Estimated by a model fitted to DFT

crystal; theory; remark; work of separation [J/m²]
P63/mcm Hf5Ge3(0001)/Fm-3m CaF2(111) interface; surrogate r2SCAN+rVV10; this method failed a lab check: work of separation; 0.88
P63/mmc Tm(0001)/P6/mmm LaZn5(0001) interface; surrogate r2SCAN+rVV10; -; 2.97
Fm-3m HgF2(110)/Pnma SrSnO3(010) interface; surrogate r2SCAN+rVV10; -; 1.63
P63/mmc PtSb(10-10)/Fm-3m Rh(100) interface; surrogate r2SCAN+rVV10; -; 2.85
Ibam Ba2ZnBi2(110)/P42/mnm TiO2(110) interface; surrogate r2SCAN+rVV10; -; 0.83
CuPd(110) on B-ended TaB2(0001) (aluminium diboride structure); surrogate r2SCAN+rVV10; this method has passed no lab check, and failed one on pairs that react; 3.48
Fm-3m SrPo(100)/I-4 ZnGa2Se4(100) interface; surrogate r2SCAN+rVV10; -; 0.22
P63mc Ru7B3(0001)/Pmn21 TaIrTe4(001) interface; surrogate r2SCAN+rVV10; -; 2.03
I4/m Nb5Se4(110)/Pm-3m ZrRu(110) interface; surrogate r2SCAN+rVV10; -; 2.28
P4/nmm HfSiS(001)/Pnma Ca2Si(001) interface; surrogate r2SCAN+rVV10; this method failed a lab check: work of separation; 0.79
Fd-3m LuIr2(111)/Cmcm NbB(001) interface; surrogate r2SCAN+rVV10; -; 5.2
Pm-3m SrHg(111)/R-3 La4Ti3O12(01-12) interface; surrogate r2SCAN+rVV10; this method failed a lab check: work of separation; 1.61